# Learned estimates of DFT results (not simulated directly)

We ran ML-r²SCAN on Ni4Pd4Te [I4/mmm, No. 139] and found that its volume is 13.8 Å³ per atom. We ran ML-r2SCAN+rVV10 on Ba8Zn3Te8As7P3 [Pmmn, No. 59] and found that its density is 5.45 g/cm³. We ran ML-r2SCAN+rVV10, against HSE06's band edges on tellurium on the chlorine site (Te_Cl) in Na2PdBr2Cl2 [Cmce, No. 64] and found that its defect's deepest level, from the nearer band edge is 0.93 eV. When C15H14BrFO3 [P-1] is calculated with ML-r2SCAN+rVV10 shifted to the HSE06 gap, the birefringence at 589 nm is 0.37. When Ga4Si2Ag2H3O9F8 [P-1, No. 2] is calculated with ML-r2SCAN shifted to the HSE06 gap, the Abbe number is 31.0. When Zr6NbPt [R-3m, No. 166] is calculated with ML-r²SCAN, the highest plasma frequency is 3.69 eV. When W(110) on a ReB2(10−10) substrate is calculated with ML-r2SCAN+rVV10 (remark: this method failed a lab check), the contact angle is 62 degrees. When La2CuAg3 [Fmmm, No. 69] is calculated with ML-r²SCAN, the interband ε2 (1 eV) is 41.5.